Learned estimates of DFT results for possibly hypothetical materials

ML-DFT-r2SCAN run on MgCuP in Pnma, (210) surface, from the bulk band edges finished: IP = 3.98 eV
ML-DFT-r2SCAN run on indium sesquioxide (In2O3) in R3, rhombohedral, (10-11) surface plane, from the bulk band edges finished: IP = 7.26 eV
ML-DFT-HSE06 run on 1:2 ordered perovskite barium magnesium niobate(0001) surface, from the bulk band edges finished: IP = 4.70 eV
ML-DFT-HSE06 run on SbO(SO4) in P-1, (011) surface, from the bulk band edges finished: IP = 8.40 eV